Surrogate-model predictions

formula  method  remark  work of separation [J/m²]
Li (110) bonded to baddeleyite-structured HfO2 (111)  ML-estimated r2SCAN+rVV10  this method failed a lab check: a work of adhesion's change between two substrates  1.2
R-3c LaCuO3(11-20) on Cmcm TaB(010)  ML-estimated r2SCAN+rVV10  -  5.9
film of hexagonal Sr (0001) on cubic TiRu (100)  ML-estimated r2SCAN+rVV10  -  2.2
film of SnSe (100) (Pnma) on orthorhombic ZnSb (001)  ML-estimated r2SCAN+rVV10  -  0.3
film of trigonal Ag2F (10-10) on orthorhombic Sr3P4 (100)  ML-estimated r2SCAN+rVV10  this method failed a lab check: work of separation  2.1
film of hexagonal PtSb (10-11) on monoclinic HgCdO2 (11-1)  ML-estimated r2SCAN+rVV10  this method failed a lab check: work of separation  1.1
P42/mnm IrO2(101) on Pm-3m MgAu(111)  ML-estimated r2SCAN+rVV10  -  2.8
film of monoclinic PbTi3O7 (001) on cubic Si (100)  ML-estimated r2SCAN+rVV10  -  1.8
film of tetragonal NbAs (001) on ferroelectric orthorhombic ZrO2 (110)  ML-estimated r2SCAN+rVV10  this method failed a lab check: work of separation  2.2
film of fcc Ag (110) on trigonal CaMg2Sb2 (0001)  ML-estimated r2SCAN+rVV10  this method failed a lab check: work of separation  1.5
Cmcm InVO4(011) on F-43m GaP(110)  ML-estimated r2SCAN+rVV10  -  0.7
film of WC-type MoP (10-10) on cubic ZrRu (110)  ML-estimated r2SCAN+rVV10  -  4.2
film of hexagonal InN (10-10) on trigonal Nd2O2Se (0001)  ML-estimated r2SCAN+rVV10  -  1.3
Cu (001) bonded to VN (001)  ML-estimated r2SCAN+rVV10  this method has passed no lab check, and failed one on pairs that react  1.9
K (110) bonded to PdSi (011)  ML-estimated r2SCAN+rVV10  this method has passed no lab check, and failed one on pairs that react  1.4
film of tetragonal Zr2Ni (110) on cubic LuRh2 (111)  ML-estimated r2SCAN+rVV10  -  5.3
Fm-3m NbN(100) on Fm-3m ScSe(100)  ML-estimated r2SCAN+rVV10  -  1.1
film of orthorhombic ZrGe2 (021) on fcc Pt (110)  ML-estimated r2SCAN+rVV10  -  4.1
film of Heusler Co2FeGa (111) on trigonal Ag2F (10-10)  ML-estimated r2SCAN+rVV10  -  2.4
film of cubic ZrB12 (100) on cubic GaP (100)  ML-estimated r2SCAN+rVV10  this method failed a lab check: work of separation  2.7
film of hexagonal PbI2 (0001) on monoclinic Te2O5 (001)  ML-estimated r2SCAN+rVV10  -  0.2
film of cubic SrMg (110) on orthorhombic ThSe2 (100)  ML-estimated r2SCAN+rVV10  this method failed a lab check: work of separation  1.2
film of tetragonal Ti5Te4 (110) on rhombohedral Bi2Se3 (0001)  ML-estimated r2SCAN+rVV10  this method failed a lab check: work of separation  0.5
film of tetragonal NbP (103) on antifluorite K2S (110)  ML-estimated r2SCAN+rVV10  this method failed a lab check: work of separation  0.7
P6/mmm ScB2(10-11) on Aea2 Si2CN4(100)  ML-estimated r2SCAN+rVV10  this method failed a lab check: work of separation  2.1
Sc (0001) bonded to quartz-structured GeO2 (0001)  ML-estimated r2SCAN+rVV10  this method failed a lab check: a work of adhesion's change between two substrates  3.6
film of hexagonal Nb5N6 (10-10) on B2 HoMg (100)  ML-estimated r2SCAN+rVV10  -  4.3
film of hcp Tl (0001) on hexagonal Co (10-10)  ML-estimated r2SCAN+rVV10  -  2.1
film of fluorite-type NiSi2 (111) on orthorhombic Nb3B4 (001)  ML-estimated r2SCAN+rVV10  -  4
film of rhombohedral Th3N4 (0001) on cubic GaAs (111)B  ML-estimated r2SCAN+rVV10  -  1.3
film of hexagonal HfB2 (10-11) on rock-salt ThSe (100)  ML-estimated r2SCAN+rVV10  -  2.1
I41/amd WB(001) on Im-3m V(111)  ML-estimated r2SCAN+rVV10  -  4.9